Estimates from a network trained on simulations for materials that may not exist (not simulated directly).

Calculations on Pd2SnSr (space group Pmmn) with ML-DFT-r2SCAN yield an elastic constant (C11) of 122 GPa.
With ML-DFT-r2SCAN, we obtain for Sc3Cr3CoNiPt (space group R3m) a highest plasma frequency of 2.54 eV.
With ML-DFT-r2SCAN, we obtain for the (10-12) surface of NaCaAs (space group P63/mmc) a filled surface states above valence top of 0.170 eV.
With ML-DFT-r2SCAN, we obtain for Cr2O8PdSr (space group P-3) a hole mass (in the ab plane) of 2.76 m_e.
With ML-DFT-r2SCAN, we obtain for PuSb3 (space group P63/mmc) a density of 8.82 g/cm³.
Calculations on TiCo3 on diamond(111) with ML-r2SCAN with HSE06 band edges (remark: this method failed a lab check) yield a hole barrier of 1.16 eV.
Calculations on La2ZnIn (space group P4/mmm) with ML-DFT-r2SCAN yield a resistivity times mean free path along best axis of 16.4 ×10⁻¹⁶ Ω m².
With ML-r2SCAN+U shifted to the HSE06 gap, we obtain for F4MgMn (space group Cmmm) a refractive index at long wavelengths of 1.438.
With ML-r2SCAN+rVV10 and r2SCAN, we obtain for As2Mg12Rb3Sb7 (space group P4/mmm) a mean longitudinal polar phonon of 20.8 meV.
Calculations on O9Rb2Sn4 (space group C2/m) with ML-DFT-r2SCAN yield a hole density of states mass of 12.7 m_e.
With ML-DFT-r2SCAN, we obtain for CaO6RhSr2 (space group P1) a gap slope with pressure of -2 meV/GPa.
With ML-r2SCAN+rVV10, we obtain for HfMoSe4 (space group Pm) a magnetic moment of 0.000 μB per atom.
With ML-r2SCAN+rVV10 shifted to the HSE06 gap, we obtain for Br2CeCs2I4 (space group C2/m) a refractive index at 589 nm of 2.29.
Calculations on Rb15Ta2Tc3H40 (space group I-42m) with ML-r2SCAN shifted to the HSE06 gap yield an onset of direct absorption at 10 per μm of 4.54 eV.
With ML-DFT-r2SCAN, we obtain for Mn4FeCo5 (space group P-3m1) an absorption of a small sphere in water (700 to 1350 nm) of 6.12 μm²/μm³.
Calculations on P63mc ZnS(0001)A on P63mc ZnS(0001)A [4H polytype] with ML-r2SCAN+rVV10 yield a shortest distance across of 2.27 Å.